Learned estimates of DFT results for real and hypothetical materials (not simulated directly):

Crystal  Space group  System  Method  Remark  Result
Mn3S  Cmcm  -  ML-r2SCAN  -  α_V/3 at 300 K 19.3 10⁻⁶/K
β-(AlxGa1−x)2O3 (x = 0.375)/β-Al1.25In0.25Ga0.5O3 heterojunction, strained to β-Al0.5Ga1.5O3 (−201)  -  -  an ML model of a dielectric-dependent hybrid + spin-orbit coupling  this method failed a lab check  conduction band offset ΔE_c (positive if lower in the first layer) 0.17 eV
PbClF(001) deposited on Cu2ZnSnSe4(001)  -  -  ML-r²SCAN+rVV10 with HSE06 band edges  -  valence band offset ΔE_v (positive if lower in the substrate) -2.85 eV
Mo3Pt3C  Fd-3m  -  ML-r2SCAN  without LO-TO splitting  highest optical phonon frequency at Γ 542 cm-1
Rb2Sc2MnZnN6  P4mm  (001) surface  ML-r2SCAN  -  work function 1.66 eV
CdSbAs  C2  -  ML-r²SCAN+rVV10  without LO-TO splitting  highest optical phonon frequency at Γ 231 cm-1
RbTbSe2(10-11)/PbSe(110) interface  -  -  ML-r²SCAN+rVV10  this method failed a lab check  interface separation energy 0.45 J/m²
Zr3MnNbN5  I-4m2  -  ML-PBEsol  -  bulk modulus K 260 GPa